Estimated by a model fitted to DFT

Q: What does ML-predicted HSE06 give for substitutional N adjacent to a F interstitial in cubic diamond (C)?
A: The association energy (energy released on pairing) for (N(C)–F(i))^{2-} formed from N(C)^{-} + F(i)^{-} is 0.45 eV.

Q: What does ML-HSE06 give for C on the O site adjacent to Cl on the O site in A-La2O3?
A: The association energy (energy released on pairing) for (C(O)–Cl(O))^{0} formed from C(O)^{-} + Cl(O)^{+} is 0.37 eV.

Task: estimate the surrogate r²SCAN result for Ni interstitial migration in cubic CaF2 (#225) (fluorite-type, +1 charge state).
Answer: migration barrier 1.64 eV

Task: estimate the surrogate HSE06 result for an O vacancy adjacent to a K interstitial in low quartz (SiO2) (remark: shallow levels aren't counted).
Answer: transition level ε(+/3+) measured from the VBM 1.79 eV

Task: estimate the ML-predicted r²SCAN result for Mg-vacancy-assisted migration of Mg-site Fe in MgO (-2 charge state).
Answer: migration barrier 2.05 eV

Q: What does ML-estimated r²SCAN give for N migration by the interstitial mechanism in HfO2 (P21/c) (monoclinic, charge +3)?
A: The migration barrier is 1.91 eV.

Q: What does estimated HSE06 give for P on the O site adjacent to a Cl interstitial in cubic Sc2O3 (remark: shallow levels aren't counted)?
A: The transition level ε(2+/4+) measured from the VBM is 2.15 eV.

Q: What does ML-predicted HSE06 give for Cl on the Se site adjacent to Sr on the W site in 2H-WSe2 (#194) (remark: shallow levels aren't counted)?
A: The transition level ε(0/+) measured from the VBM is 0.18 eV.

Q: What does ML-predicted HSE06 give for Cl on the O site adjacent to a native O interstitial in corundum (Al2O3)?
A: The association energy (energy released on pairing) for (Cl(O)–O(i))^{3+} formed from Cl(O)^{+} + O(i)^{2+} is -0.02 eV.

Task: estimate the ML-estimated HSE06 result for Cl on C's site next to interstitial Ni in 4H-SiC (P63mc) (remark: shallow levels aren't counted).
Answer: transition level ε(2+/3+) measured from the VBM 1.11 eV

Task: estimate the ML-predicted HSE06 result for Be on the Ga site adjacent to a Cl interstitial in beta-Ga2O3 (#12).
Answer: association energy (energy released on pairing) for neutral pair from neutral constituents 3.02 eV

Q: What does estimated HSE06 give for Al on Ga's site next to interstitial F in zinc-blende GaAs (F-43m) (remark: shallow levels aren't counted)?
A: The transition level ε(-/+) measured from the VBM is 0.22 eV.

Task: estimate the ML-HSE06 result for a Ni interstitial adjacent to a vanadium interstitial in ZnO (remark: shallow levels aren't counted).
Answer: transition level ε(0/+) measured from the VBM 2.47 eV

Task: estimate the ML-predicted HSE06 result for S on the O site adjacent to Si on the Zr site in monoclinic ZrO2 (#14).
Answer: association energy (energy released on pairing) for neutral pair from neutral constituents 1.62 eV

Q: What does estimated HSE06 give for S on the N site adjacent to an O interstitial in beta-Si3N4 (remark: shallow levels aren't counted)?
A: The transition level ε(-/+) measured from the VBM is 1.75 eV.

Task: estimate the ML-predicted HSE06 result for Mo interstitial migration in AlN (+4 charge state).
Answer: migration barrier 2.25 eV

Q: What does ML-HSE06 give for O on the N site adjacent to a Cr interstitial in GaN (remark: shallow levels aren't counted)?
A: The transition level ε(3+/4+) measured down from the CBM is 3.15 eV.

Q: What does estimated HSE06 give for B on the Ge site adjacent to a Mn interstitial in argutite (GeO2) (remark: shallow levels aren't counted)?
A: The transition level ε(2+/3+) measured down from the CBM is 3.2 eV.

Q: What does ML-estimated HSE06 give for substitutional Ag adjacent to a Li interstitial in Si?
A: The association energy (energy released on pairing) for Fermi level in the middle of the gap is 0.63 eV.

Task: estimate the ML-predicted HSE06 result for Al on Zn's site next to interstitial Li in zinc-blende ZnS (F-43m).
Answer: association energy (energy released on pairing) for neutral pair from neutral constituents 1.02 eV

Q: What does surrogate HSE06 give for O on N's site next to interstitial vanadium (V, which isn't a vacancy) in Si2N2O (Cmc21)?
A: The association energy (energy released on pairing) for (O(N)–vanadium(i))^{+} formed from O(N)^{+} + vanadium(i)^{0} is 1.54 eV.

Task: estimate the surrogate HSE06 result for Ge on the Sr site adjacent to a vanadium interstitial in antiferrodistortive TiSrO3.
Answer: association energy (energy released on pairing) for (Ge(Sr)–vanadium(i))^{5+} formed from Ge(Sr)^{2+} + vanadium(i)^{3+} 0.54 eV

Task: estimate the ML-predicted HSE06 result for substitutional N adjacent to a F interstitial in Ge.
Answer: association energy (energy released on pairing) for (N(Ge)–F(i))^{0} formed from N(Ge)^{+} + F(i)^{-} 1.13 eV

Q: What does ML-estimated HSE06 give for Fe on W's site next to N on S's site in 2H-WS2 (P63/mmc) (remark: shallow levels aren't counted)?
A: The transition level ε(-/0) measured from the VBM is 0.3 eV.